# Learned estimates of DFT results for possibly hypothetical materials

Compound & Space group & Theory & Cohesive energy including spin-orbit coupling [eV/atom] \\
\hline
Y4HfCu4Ge2Te2Se & P2/m & ML-r²SCAN & 4.7 \\
PdNbSi$_{2}$ & No. 14 & ML-r²SCAN+rVV10 & 5.7 \\
BaMg2Ta3Al6Au5 & P1 & ML-r²SCAN & 4.4 \\
Hf$_{2}$MnPd & No. 123 & ML-r²SCAN & 5.2 \\
ZrScV2Zn2Fe2Au8 & P-4m2 & ML-r²SCAN & 4.0 \\
Mg$_{2}$ScV$_{3}$SnMo$_{8}$ & No. 38 & ML-r²SCAN & 4.6 \\
HgCuPdO$_{4}$ & No. 74 & ML-r²SCAN & 3.4 \\
NiBaHfZrO$_{6}$ & No. 216 & ML-r²SCAN & 6.6 \\
Cr2Pt9Mg & P4/mmm & ML-r²SCAN & 5.0 \\
YPd$_{6}$Sb & No. 123 & ML-r²SCAN & 4.5 \\
HfTe$_{4}$ & No. 124 & ML-r²SCAN+rVV10 & 3.6 \\
Ga$_{2}$NbPt$_{3}$Sb$_{3}$ & No. 9 & ML-r²SCAN & 4.4 \\
Ba$_{5}$Re$_{3}$O$_{15}$F & No. 185 & ML-r²SCAN & 5.9 \\
La$_{2}$NiSn$_{3}$ & No. 8 & ML-r²SCAN & 4.2 \\
Nb$_{2}$NiS$_{5}$ & No. 63 & ML-r²SCAN+rVV10 & 5.2 \\
Ir2PdZn4 & I4/mmm & ML-r²SCAN & 3.6 \\